| Formula | Method | Remark | Result |
|---|---|---|---|
| GaAs0.75Sb0.25/Ge heterostructure (substrate: AlSb(001)) | ML-HSE06 + SOC | this method failed a lab check | valence band lineup (GaAs0.75Sb0.25 measured from Ge) -0.3 eV |
| GaAs0.5P0.5/InAs0.1875P0.8125 on GaAs(110) | ML-HSE06 + SOC | this method failed a lab check | valence band lineup (GaAs0.5P0.5 measured from InAs0.1875P0.8125) -0.1 eV |
| CdSe0.375Te0.625/In0.25Al0.75Sb heterostructure (substrate: GaSb(001)) | ML-HSE06 + SOC | this method failed a lab check | valence band lineup (CdSe0.375Te0.625 measured from In0.25Al0.75Sb) -0.6 eV |
| In0.375Al0.4375Ga0.1875As/AlAs0.6875Sb0.3125 heterostructure (substrate: InP(001)) | ML-HSE06 + SOC | this method failed a lab check | valence band lineup (In0.375Al0.4375Ga0.1875As measured from AlAs0.6875Sb0.3125) -0.1 eV |
| In0.3125Ga0.6875As/In0.375Al0.0625Ga0.5625P heterostructure (substrate: AlAs(001)) | ML-HSE06 + SOC | this method failed a lab check | valence band lineup (In0.3125Ga0.6875As measured from In0.375Al0.0625Ga0.5625P) 0.6 eV |
| GaAs/Si0.53125Ge0.46875 heterostructure (substrate: Si0.5Ge0.5(001)) | ML-HSE06 + SOC | this method failed a lab check | valence band lineup (GaAs measured from Si0.53125Ge0.46875) 0.0 eV |
| GaAs/Zn0.875Mg0.125Se on GaAs(001) | ML-HSE06 + SOC | this method failed a lab check | valence band lineup (GaAs measured from Zn0.875Mg0.125Se) 1.0 eV |
| In0.8125Ga0.1875As/In0.25Al0.5625Ga0.1875As heterostructure (substrate: InAs0.5625Sb0.4375(001)) | ML-HSE06 + SOC | this method failed a lab check | valence band lineup (In0.8125Ga0.1875As measured from In0.25Al0.5625Ga0.1875As) 0.1 eV |
| In0.25Al0.75As0.375Sb0.625/In0.5Al0.5As0.5Sb0.5 heterostructure (substrate: AlSb(110)) | ML-HSE06 + SOC | this method failed a lab check | valence band lineup (In0.25Al0.75As0.375Sb0.625 measured from In0.5Al0.5As0.5Sb0.5) 0.0 eV |
| ZnSe/InAs0.625P0.375 heterostructure (substrate: Ge(110)) | ML-HSE06 + SOC | this method failed a lab check | valence band lineup (ZnSe measured from InAs0.625P0.375) -1.1 eV |
| In0.5625Al0.4375As0.3125P0.6875/In0.625Ga0.375As on GaSb(001) | ML-HSE06 + SOC | this method failed a lab check | valence band lineup (In0.5625Al0.4375As0.3125P0.6875 measured from In0.625Ga0.375As) -0.3 eV |
| In0.5Al0.5Sb/In0.25Ga0.75Sb heterostructure (substrate: In0.1875Ga0.8125Sb(001)) | ML-HSE06 + SOC | this method failed a lab check | valence band lineup (In0.5Al0.5Sb measured from In0.25Ga0.75Sb) -0.2 eV |
| In0.1875Ga0.8125As/GaP heterostructure (substrate: GaAs(001)) | ML-HSE06 + SOC | this method failed a lab check | valence band lineup (In0.1875Ga0.8125As measured from GaP) 0.4 eV |
| Cd0.5Mg0.5Te/CdTe heterostructure (substrate: CdTe(001)) | ML-HSE06 + SOC | this method failed a lab check | valence band lineup (Cd0.5Mg0.5Te measured from CdTe) -0.3 eV |
| Si0.5625Ge0.4375/In0.25Al0.6875Ga0.0625P on Si0.75Ge0.25(110) | ML-HSE06 + SOC | this method failed a lab check | valence band lineup (Si0.5625Ge0.4375 measured from In0.25Al0.6875Ga0.0625P) 0.9 eV |
| In0.375Ga0.625As/In0.125Al0.875As0.125P0.875 heterostructure (substrate: GaAs(110)) | ML-HSE06 + SOC | this method failed a lab check | valence band lineup (In0.375Ga0.625As measured from In0.125Al0.875As0.125P0.875) 1.0 eV |